Properties predicted by machine learning for real and hypothetical materials (not calculations).

Crystal; Symmetry; Functional; Result
Sr₅(AlO₃)₃Cl; C222₁; ML-r²SCAN shifted to the HSE06 gap; index of refraction n for 589 nm light 1.76
Cr5GeB2; I4/mcm; ML-r²SCAN; R at λ = 633 nm 52.1 %
Mn₂Sc₂S₅; P-4m2; ML-r²SCAN+rVV10 and PBEsol+U; second-order elastic constant C66 28.0 GPa
InGaO; Pmma; ML-r²SCAN; LSPR quality factor −ε′/ε″ (λ = 633 nm) 0.25